Surrogate-model predictions

Formula	Functional	Remark	Work of separation [J/m²]
R3m NiS(02-21) on I4/mcm Hf2Si(001)	ML-estimated r²SCAN+rVV10	-	4.2
Fm-3m LaBi(100) on P-4m2 CdZnTe2(100) [zincblende (110)]	ML-estimated r²SCAN+rVV10	this method failed a lab check: work of separation	0.5
cubic BaMoO3(110)/α-W(111)	ML-estimated r²SCAN+rVV10	-	2.3
tetragonal ZnSiAs2(110)/monoclinic Zn2V2O7(021)	ML-estimated r²SCAN+rVV10	-	0.9
WC-type ZrTe(11-20)/cubic V3Ge(111)	ML-estimated r²SCAN+rVV10	-	2.7
α-Pt2Si(101)/cubic Rb2PtCl6(111)	ML-estimated r²SCAN+rVV10	this method failed a lab check: work of separation	0.7
monoclinic Nb2Se3(10-1)/tetragonal Nb5Se4(100)	ML-estimated r²SCAN+rVV10	-	0.6
trigonal SrMg2N2(0001)/orthorhombic HfGeTe4(010)	ML-estimated r²SCAN+rVV10	-	0.3